Task: estimate the ML-r2SCAN result for Ba$_2$Au$_5$Zn$_5$ (space group Pmmm, no. 47).
Answer: interband ε$_2$ at 1 eV 32

Q: What does ML-r2SCAN give for Sr$_2$RuScN (space group P4/mmm, no. 123)?
A: The interband ε$_2$ at 1 eV is 20.

Task: estimate the ML-r2SCAN result for Nb$_2$Al$_4$Ni$_3$ (space group P-3m1, no. 164).
Answer: interband ε$_2$ at 1 eV 31

Task: estimate the ML-r2SCAN result for LaY$_2$Sc$_2$Al$_2$Zn$_6$Pd$_4$ (space group Cmcm, no. 63).
Answer: interband ε$_2$ at 1 eV 37

Q: What does ML-r2SCAN give for BaCa$_6$Mg$_6$ (space group P2/m, no. 10)?
A: The interband ε$_2$ at 1 eV is 21.

Task: estimate the ML-r2SCAN result for Ca$_4$InSi$_3$ (space group Pmm2, no. 25).
Answer: interband ε$_2$ at 1 eV 10

Task: estimate the ML-r2SCAN result for Pu$_4$Sc$_2$TiMo$_3$C$_6$ (space group Cm, no. 8).
Answer: interband ε$_2$ at 1 eV 33

Task: estimate the ML-r2SCAN result for Y4Ru7Ga6 (space group Im-3m).
Answer: interband ε$_2$ at 1 eV 41

Task: estimate the ML-r2SCAN result for Li$_2$PdTl (space group F-43m, no. 216).
Answer: interband ε$_2$ at 1 eV 19

Task: estimate the ML-r2SCAN result for Sr$_3$In$_{10}$Ni$_2$Rh$_2$ (space group R3, no. 146).
Answer: interband ε$_2$ at 1 eV 39

Task: estimate the ML-r2SCAN result for SmPtGe$_2$ (space group Immm, no. 71).
Answer: interband ε$_2$ at 1 eV 22

Task: estimate the ML-r2SCAN result for Mg2Pt2Zn3 (space group C2/m).
Answer: interband ε$_2$ at 1 eV 35

Q: What does ML-r2SCAN give for Co$_3$Pt$_2$Hg$_4$ (space group C2/m, no. 12)?
A: The interband ε$_2$ at 1 eV is 37.

Task: estimate the ML-r2SCAN result for La$_8$Sc$_2$In$_4$Fe$_4$Cu (space group P3m1, no. 156).
Answer: interband ε$_2$ at 1 eV 37

Task: estimate the ML-r2SCAN result for Rh$_3$Te$_2$ (space group C2/c, no. 15).
Answer: interband ε$_2$ at 1 eV 36

Q: What does ML-r2SCAN give for TmLuZr$_2$Ti$_2$Si$_{12}$ (space group R-3m, no. 166)?
A: The interband ε$_2$ at 1 eV is 29.